Machine-learning estimates, not calculations

Q: What does surrogate r2SCAN+rVV10 give for V₂O₅(001) [P2₁/m] covered by W(111) [Pm-3n] (remark: this method failed a lab check: work of separation)?
A: The work of interfacial separation is 3.3 J/m2.

Task: estimate the surrogate r2SCAN+rVV10 result for Pd(111) [Fm-3m] covered by MoO₂(001) [P4₂/mnm].
Answer: work of interfacial separation 2.24 J/m2

Q: What does surrogate r2SCAN+rVV10 give for I41/amd Sn(110) on P-31c Ti3O(10-11)?
A: The work of interfacial separation is 3.16 J/m2.

Q: What does surrogate r2SCAN+rVV10 give for CuPd(110) on TiSi2(111) (C49 structure) (remark: this method has passed no lab check, and failed one on pairs that react)?
A: The work of separation (WoS) is 3.47 J/m2.

Q: What does surrogate r2SCAN+rVV10 give for Fe₂O₃(0001) [R-3c] covered by SeO₂(100) [P4₂/mbc]?
A: The work of interfacial separation is 0.57 J/m2.

Q: What does surrogate r2SCAN+rVV10 give for Y₂BiO₂(103) [I4/mmm] covered by Hf₂Si(101) [I4/mcm]?
A: The work of interfacial separation is 1.98 J/m2.

Task: estimate the surrogate r2SCAN+rVV10 result for Pt₂Ge(10-10) [P-62m] covered by Ta₂B(211) [I4/mcm].
Answer: work of interfacial separation 4.43 J/m2

Task: estimate the surrogate r2SCAN+rVV10 result for Bi₂Al₄O₉(010) [Pbam] covered by P(010) [Cmce].
Answer: work of interfacial separation 0.21 J/m2

Q: What does surrogate r2SCAN+rVV10 give for Ta₂C(0001) [P-3m1] covered by Y₂C(10-14) [R-3m]?
A: The work of interfacial separation is 2.95 J/m2.

Task: estimate the surrogate r2SCAN+rVV10 result for LiC(101) [Immm] covered by WP₂(010) [Cmc2₁] (remark: this method failed a lab check: work of separation).
Answer: work of interfacial separation 0.41 J/m2

Task: estimate the surrogate r2SCAN+rVV10 result for Ru(10-10) [P6₃/mmc] covered by NiSb(10-11) [P6₃/mmc].
Answer: work of interfacial separation 3.32 J/m2

Task: estimate the surrogate r2SCAN+rVV10 result for GeAsSe(001) [Pnna] covered by CaTe(100) [Fm-3m].
Answer: work of interfacial separation 0.28 J/m2

Task: estimate the surrogate r2SCAN+rVV10 result for SiO₂(100) [I-42d] covered by Ca₂Si(001) [Pnma].
Answer: work of interfacial separation 3.13 J/m2

Task: estimate the surrogate r2SCAN+rVV10 result for ThN(111) [Fm-3m] covered by InTe(100) [Fm-3m].
Answer: work of interfacial separation 2.17 J/m2

Task: estimate the surrogate r2SCAN+rVV10 result for P4/mmm BaNb4O6(001) on Im-3m Na(100).
Answer: work of interfacial separation 1.36 J/m2

Q: What does surrogate r2SCAN+rVV10 give for Pt(100) [Fm-3m] covered by PtTe₂(0001) [P-3m1]?
A: The work of interfacial separation is 2.27 J/m2.